Approximate values: calculated results with some random noise added.

For a system consisting of a vacancy of Zn next to interstitial H in ZnTe (F-43m), the approximate HSE06 hybrid DFT (0/1−) CTL above the VBM is 0.04 eV.
For reference, the approximate r2SCAN (VASP, relaxed) ΔE_seg (bulk reference) for an amorphous Ti0.62(Si,Ge)0.38 contact on Si0.5Ge0.5 (sample 3) with Sb in place of the plane-1 Si atom at site 1 (adjacent to 3 Ti, 2 Ge and 1 Si) is about -1.1 eV.
At the approximate r2SCAN meta-GGA level, the change in the band discontinuities ΔE_v and ΔE_c (In0.5Al0.5As minus In0.5Ga0.5As) for N substituting for As at the In0.5Al0.5As/In0.5Ga0.5As(001) heterointerface (areal density 1.44 × 10¹⁴ cm⁻²) is about 0.0 eV.
With approximate r2SCAN meta-GGA, the three-dimensional migration energy for interstitial Ag (Ag_i) diffusion in zinc blende ZnSe (singly positive) is 0.2 eV.
Estimated three-dimensional migration energy for interstitial Fe (Fe_i) diffusion in monoclinic HfO2 (triply positive, unpaired electrons: 3) (remark: If the spin changes on the way, to 5 unpaired electrons, the barrier in r2SCAN could be as low as 3.09 eV; If the spin changes on the way, to 5 unpaired electrons, the barrier in HSE06 could be as low as 2.86 eV) (approximate r2SCAN meta-GGA): 3.57 eV.
If you need the three-dimensional migration energy for interstitial H (H_i) diffusion in zinc blende GaAs (singly positive), approximate r2SCAN meta-GGA gives 0.2 eV.
The approximate r2SCAN meta-GGA result for the lowest energy found relative to the nearest-neighbour configuration for defects 4.61 Å apart in charge state 0 of O on S's site next to a vacancy of Mo in 2H-MoS2 (P63/mmc) is about 0.36 eV.
With approximate r2SCAN meta-GGA, the highest transition-state energy among solute hops for the Re–vacancy pair moving on the Ni sublattice in fcc Ni is 1.56 eV.
For the N_O–Hf_Al center in rhombohedral LaAlO3 (R-3c, rhombohedral) (remark: Hf_Al–N_O(+5) is lower with its parts further apart; Hf_Al–N_O(+5) may not be converged; Hf_Al–N_O(+4) has rearranged away from the named sites; Hf_Al–N_O(+4) may not be converged), we find the approximate HSE06 hybrid DFT (5+/4+) CTL above the VBM to be 0.25 eV.
We report the approximate r2SCAN meta-GGA binding energy (C_N′ + Mn_Ga′ -> (C_N–Mn_Ga)′′, > 0 is attractive) for the Mn_Ga–C_N center in hexagonal GaN as about -1.45 eV.
Turning to In0.5Al0.5As0.875P0.125/In0.6875Ga0.3125As0.8125P0.1875 on InP(001), the approximate HSE06 + spin-orbit coupling band offset VBM(In0.5Al0.5As0.875P0.125) − VBM(In0.6875Ga0.3125As0.8125P0.1875) amounts to -0.25 eV.
Evaluating the three-dimensional migration energy for interstitial Ag (Ag_i) diffusion in diamond-cubic C (singly positive) with approximate r2SCAN meta-GGA gives 3.88 eV.
With exchange and correlation described by approximate r2SCAN meta-GGA, the segregation energy normalised per defect for a Σ13(510) grain boundary in W with S in hole 1, in a 2-fold cell is about -3.80 eV.
For the band offset VBM(In2Se3-oct) − VBM(BiOI) of monolayer BiOI stacked on monolayer In2Se3-oct (remark: this method failed a lab check: barrier for holes), approximate r2SCAN+rVV10 with HSE06 band edges yields -0.56 eV.
With approximate r2SCAN meta-GGA, the binding energy (Ge_Al′ + O_N′ -> (Ge_Al–O_N)′′, > 0 is attractive) for the O_N–Ge_Al center in 2H-AlN is about 1.6 eV.
